# Values estimated by a neural network (not first-principles results)

formula & space group & system & theory & remark & defect formation energy at mid-gap [eV] \\
\hline
GeSr₂Te₄ & Ama2, orthorhombic & F on the Te site, in the growth that favours it most & ML-r2SCAN+rVV10 with HSE06 band edges & further charges may be stable & 1.48 \\
CaAg2O2 & P-3m1 & Ag vacancy, in the growth that favours it most & ML-r2SCAN with HSE06 band edges & further charges may be stable & 0.79 \\
Ag3PSe4 & Pmn21 & N on Se's site, in the growth that favours it most & ML-r2SCAN with HSE06 band edges & further charges may be stable & 2.29 \\
CdMgSeTe & R3m, rhombohedral & F on the Te site, in the growth that favours it most & ML-r2SCAN+rVV10 with HSE06 band edges & further charges may be stable & 1.71 \\